Estimates, from a fitted model

For each compound: ML-estimated high-frequency dielectric constant; ML-estimated band-gap energy [eV]; ML-estimated highest Γ-point phonon frequency [cm^-1]
Pb3CoNb2O9: 6.0 2.26 790
As4Na6NbTl: 7.5 1.21 300
Al3In10As12P: 10.5 0.97 370
CuBr0.05Cl0.95: 3.75 3.24 190
CeCo4As12: 24.9 0.18 320
La1.97Pr0.03O3: 4.16 5.41 490
Ba2Sn3P2F20: 2.37 5.85 760
BaGdAsO: 7.5 1.25 400
Ho3FeO6: 4.05 2.92 670
Tl2S3 (Pnma): 7.8 1.70 390
CsSrH3: 3.10 4.52 920
Rb1.95Tl0.05S: 3.12 2.56 160
RbFe(WO4)2: 3.50 2.52 1000
SbCr3Se8Pd: 13.4 0.53 290
SrTe2: 8.1 1.24 170
SrBiI5: 5.7 1.99 150